film of PtGe2 on AlAs(001) by ML-r2SCAN → interface energy 0.70 J/m²
film of OsO2 on Ge(001) by ML-r2SCAN → interface energy -1.06 J/m²
monoclinic Mn2Se3 (space group Cm, No. 8) by ML-r2SCAN+rVV10 → predicted band gap 0.00 eV
amorphous Al0.6Be0.4Se1.3 on top of GaN by ML-r2SCAN with hybrid band edges (remark: a learned potential made the glass; this method failed a lab check) → electron barrier 1.74 eV
tetragonal Pb4Zr3RuO12 (space group I4mm, No. 107), vacancy on the Ru sublattice by an ML model of the study of a defect (r2SCAN, against HSE06's band edges) (remark: further charges may be stable) → defect's formation energy in mid-gap, under the growth that favours it 0.80 eV
tetragonal ThRuGaH (space group P4/nmm, No. 129) by ML-r2SCAN → predicted band gap 0.00 eV
MgFeIr2 (space group Fm-3m), neutral Fe vacancy, Fe-rich by ML-r2SCAN → defect formation energy 2.52 eV
orthorhombic Nb12VSn3 (space group Pmmm, No. 47) by ML-r2SCAN → bulk modulus 170 GPa
monoclinic Ga7Pa8HoO32 (space group Cm, No. 8) by ML-r2SCANh (remark: 4f levels left out) → predicted band gap 4.13 eV
Al0.25Ga0.75Sb/MgS0.75Te0.25 on Al0.25Ga0.75As(001) by ML-HSE06+SOC (remark: this method failed a lab check) → hole barrier from the first layer into the second 2.20 eV
monoclinic BaSrMnO4 (space group P2_1/m, No. 11) by ML-r2SCAN+U → hole mass 9.2 m_e
Ge–Si–Sb–Se glass (24 at.% Ge, 56 at.% Si, 12 at.% Sb and 8 at.% Se) by an ML model of a learned potential → density 4.25 g/cm³